Estimates, from a fitted model

Table. ML-estimated melting point [K].
ClDyMoO4, 1567
SnCl4, 290
EuPd10P6, 1367
Cs9Nd3Cd2Cl22, 1005
Sr2MoO5, 1706
ZrRh2In, 2011
Na2H5F7, 346
PrTl, 1427
IF3, 355
Cs3BiF6, 959
CsLa2Fe2As3, 1521
BTb5Eu6Cl2, 1243
Ni13Yb, 1652
MgCd2I6, 748
Eu3Bi2O4F4, 1504
YAu8, 1365